Learned estimates of DFT results for known or invented materials (not calculations):

Formula; Space group; Theory; Result
CoCrO3; C2; ML-r2SCAN+U shifted to the HSE06 gap; photon energy hν at the 1 per micron onset of direct absorption 2.94 eV
ZnNaSe2; R-3m; ML-r2SCAN; r²SCAN energy gap without spin-orbit interaction 0.33 eV